Estimated by a model fitted to DFT

Q: What does surrogate r2SCAN give for Fe on the Hf site paired with a Hf vacancy with charge 0 in monoclinic HfO2?
A: The diffusion barrier is 3.25 eV.

Q: What does estimated HSE06 give for the nearest-neighbour configuration of one K atom in an interstitial position and the F-on-O substitution in HfZrO4 [Pc] (an ordered alloy) (remark: shallow levels aren't counted)?
A: The transition level above valence band (+2/0) is 4.95 eV.

Task: estimate the ML-HSE06 result for Li substituting for Ga beside Ga substituting for As in zinc-blende GaAs (remark: shallow levels aren't counted).
Answer: transition level for -1/-2 relative to the VBM 0.83 eV

Q: What does ML-predicted HSE06 give for the Ti-on-W substitution in the first coordination shell of Ti on the W sublattice in 2H-WS2?
A: The stabilization energy of the pair in Ti_W(-2) + Ti_W(-1) → Ti_W–Ti_W(-3) is -0.9 eV.

Q: What does ML-r2SCAN give for vacancy-mediated Re_Si (V_Si partner) in CoSi2 [Fm-3m] (fluorite-type)?
A: The migration barrier is 2.22 eV.

Task: estimate the ML-predicted HSE06 result for a nearest-neighbor pair of a strontium atom occupying a gallium site and a gallium atom occupying a zinc site in InGaZnO4 [P2/m] (an ordered alloy).
Answer: complex binding energy for total charge +1 0.11 eV

Task: estimate the ML-predicted r2SCAN result for diffusing Pt interstitials [+1] in bulk 2H-MoS2.
Answer: migration barrier 0.86 eV

Q: What does ML-predicted HSE06 give for the O interstitial and Fe on the Zr sublattice on neighbouring sites in monoclinic ZrO2?
A: The complex binding energy with E_F at the host's own trapped hole's level is -0.23 eV.

Task: estimate the ML-predicted HSE06 result for Mg on Zn's site next to N on Se's site in zinc-blende ZnSe.
Answer: complex binding energy for total charge -1 0.4 eV

Task: estimate the ML-HSE06 result for the Cu interstitial with the C-on-In substitution as its nearest neighbour in zinc-blende InP.
Answer: energy released by the reaction C_In(+1) + Cu_i(+1) → C_In–Cu_i(+2) 0.04 eV

Task: estimate the ML-predicted HSE06 result for a complex of Li in place of one Si atom and N replacing an O atom in quartz (SiO2) [P3221].
Answer: equilibrium binding energy at the valence band's top 4.34 eV

Q: What does ML-HSE06 give for Al at a Ti site next to I replacing an O atom in anatase TiO2 [I41/amd]?
A: The Fermi-level-dependent binding energy at mid-gap is 0.62 eV.